# Learned estimates of DFT results for real and hypothetical materials

Within ML-r2SCAN, the V_Ta^{×} defect in Ta2S (Pbcm) (in the tantalum-rich limit) is found to have a ΔEf of 1.9 eV. Within ML-r2SCAN, the V_As^{×} defect in PtAs (P6_3/mmc) (in the arsenic-rich limit) is found to have a ΔEf of 0.8 eV. The V_Pd^{×} defect in LaPd2Ag3 (P6/mmm) (in the palladium-rich limit) was studied in ML-r2SCAN, where its ΔEf equals 1.2 eV. Within ML-r2SCAN, the V_Se^{×} defect in MgSc2Se4 (magnesium scandium selenide) (Fd-3m) (in the selenium-rich limit) is found to have a ΔEf of 4.2 eV. Within ML-r2SCAN, the V_Cu^{×} defect in LuCu4P3 (P4/nmm) (in the copper-rich limit) is found to have a ΔEf of -0.1 eV. The V_Ti^{×} defect in Ti3Si (Pm-3n) (in the titanium-rich limit) was studied in ML-r2SCAN, where its ΔEf equals 1.8 eV. The V_Co^{×} defect in CoGaAl (Imma) (in the cobalt-rich limit) was studied in ML-r2SCAN, where its ΔEf equals 1.1 eV. The V_Zr^{×} defect in Ba2La3Zr5Te15 (P4mm) (in the zirconium-rich limit) was studied in ML-r2SCAN+rVV10, where its ΔEf equals 1.4 eV. Within ML-HSE06+D3, a neutral S vacancy in GaAlS3 (Pnnm) (S-rich) is found to have a ΔEf of 2.6 eV. Within ML-r2SCAN, the V_Ge^{×} defect in Ni8Rh2Ge (C2/m) (in the germanium-rich limit) is found to have a ΔEf of 2.5 eV. The V_N^{×} defect in MgIn2GeN4 (I-42m) (in the nitrogen-rich limit) was studied in ML-r2SCAN, where its ΔEf equals 1.8 eV. A neutral Se vacancy in Tl2PbTiSe4 (C2/c) (Se-rich) was studied in ML-r2SCAN+rVV10, where its ΔEf equals 2.8 eV. The V_Si^{×} defect in Zr2SiO6 (I4_1/a) (in the silicon-rich limit) was studied in ML-r2SCAN, where its ΔEf equals 13.2 eV. A neutral O vacancy in Pb2ZrTiO6 (R3m) (O-rich) was studied in ML-r2SCAN, where its ΔEf equals 5.3 eV. Within ML-r2SCAN, the V_In^{×} defect in YIn3 (Pm-3m) (in the indium-rich limit) is found to have a ΔEf of 0.8 eV. Within ML-r2SCAN, a neutral Ta vacancy in Ta3Ga2 (P4/mbm) (Ta-rich) is found to have a ΔEf of 3.3 eV.